Estimated by a model fitted to DFT

ML-predicted HSE06 gives interstitial F atoms with charge +1 in θ-Al2O3 a migration barrier of 1.93 eV.
ML-HSE06 predicts that interstitial Cr atoms, q = 0 in Si (Fd-3m) (diamond-cubic) has a migration barrier of 0.86 eV.
ML-predicted r2SCAN predicts that Fe_int(+4) in rutile TiO2 has a migration barrier of 1.09 eV.
ML-HSE06 predicts that Si-site As with an adjacent Si vacancy with charge +2 in 3C-SiC has a migration barrier of 6.99 eV.
ML-predicted r2SCAN gives Si(i)^+2 in AlN (P63mc) (wurtzite) an activation energy for migration of 1.34 eV.
ML-predicted r2SCAN gives vacancy-mediated Ga diffusion in GeO2 (P42/mnm) (rutile, on Ge's site, paired with a vacancy of Ge, charge -5) a rate-limiting migration barrier of 2.53 eV.
estimated r2SCAN predicts that Ti_i^+3 in InGaAs2 (ordered zinc-blende) has a kinetic barrier to long-range diffusion of 1.22 eV.
surrogate HSE06 predicts that Be migration by the interstitial mechanism in AlAs (F-43m) (zinc-blende, charge 0) has a migration barrier of 0.97 eV.
ML-predicted r2SCAN predicts that interstitially diffusing Ga [+1] in BeO (wurtzite) has an energy barrier for diffusion (excluding formation) of 0.88 eV.
estimated r2SCAN gives interstitial Co diffusion in LiTaO3 (R3c) (rhombohedral, charge 0) an activation energy for migration of 0.78 eV.
surrogate r2SCAN predicts that Te_i in the 0 charge state in C (diamond-cubic) has an activation energy for migration of 6.32 eV.
surrogate r2SCAN gives Sr interstitial with charge +2 in ZnS (F-43m) (zinc-blende) a kinetic barrier to long-range diffusion of 1.13 eV.
ML-estimated HSE06 gives diffusing Mg interstitials, q = +2 in ZrO2 (tetragonal) a diffusion barrier of 2.07 eV.
ML-estimated r2SCAN gives O atom at an interstitial site, q = 0 in GaAs (zinc-blende) a migration enthalpy of 1.82 eV.
estimated r2SCAN predicts that substitutional As on the P sublattice diffusing with a P vacancy, q = -3 in GaP (zinc-blende) has a diffusion barrier of 2.95 eV.
surrogate r2SCAN gives diffusing Cr interstitials with charge +1 in Hf0.5Zr0.5O2 in hafnia's polar orthorhombic form, with Hf and Zr in alternate (001) planes a diffusion barrier of 2.24 eV.